Surrogate-model predictions

cubic Cr₃Si(111)/cubic PbF₂(111) junction
functional: ML-r2SCAN+rVV10
remark: this method failed a lab check: work of separation
work of separation: 1.7 J/m²

cubic NdMg₂(111)/hexagonal Na₃Sb(101̄0) junction
functional: ML-r2SCAN+rVV10
remark: this method failed a lab check: work of separation
work of separation: 0.7 J/m²